Provenance: each value below was estimated by a machine-learned model emulating the named method, and none was calculated or measured. Some random noise has been added.

Turning to a single Al atom replacing Si at the Si(001) face beneath a layer of La5Si3 (remark: an idealized interface), the ML-predicted r2SCAN segregation energy (best interface site versus semiconductor bulk, negative values favour pile-up) amounts to -0.9 eV.
ML-predicted r2SCAN puts the solute segregation energy (energy with the dopant at its preferred interface site less that with it in the semiconductor) for the TaRh3/Ge(110) heterointerface hosting Si on the Ge sublattice (remark: an idealized interface) at about -0.5 eV.
In the case of a defect pair in SiGe, ordered as zinc blende (the real alloy is random) with Fe at a site normally held by Si next to one O atom in place of a host Ge atom (remark: all defects neutral), the pairwise binding energy from ML-predicted HSE06 is 1.7 eV.
Based on ML-predicted r2SCAN, the relaxed film-substrate work of separation for NiAl(110) bonded to molybdenum disilicide-type MoSi2(001) with 11.4 atoms/nm² of Si in between (remark: not checked against measurements) is estimated at 1.6 J/m2.
Result for the interface between Nb(110) and ilmenite-type MgTiO3(10-14) containing H at an areal density of 10.7 nm^-2 (remark: this method failed a lab check: a work of adhesion's change between two substrates), ML-predicted r2SCAN+rVV10 level, work of separation (relaxed, with the impurity staying on whichever surface gives the lower energy): 1.2 J/m².
ML-predicted r2SCAN interface segregation energy for Ga at a site normally held by Si at the interface of RhGe (MnP type) on Si(001) (remark: an idealized interface): -0.8 eV.
The neutral-pair binding energy (positive when the pair is more stable than its separate neutral parts) that ML-predicted HSE06 assigns to the nearest-neighbour pair of an extra vanadium atom between lattice sites and Si at a site normally held by O in HfO2 (P21/c) is about 2.89 eV.
Applied to the F-on-Sb substitution adjacent to substitutional Br on the Sb site in GaSb (F-43m), ML-predicted HSE06 gives the pairing energy (isolated neutral defects minus neutral pair, positive if bound) as about 1.79 eV.
In the ML-predicted r2SCAN+rVV10 description of ζ-Fe2N-type Mo2C(111) covered first with F at 13.3 atoms per nm² and then with Li(110) (remark: this method has passed no lab check, and failed one on pairs that react), the work of separation is 1.8 J/m².
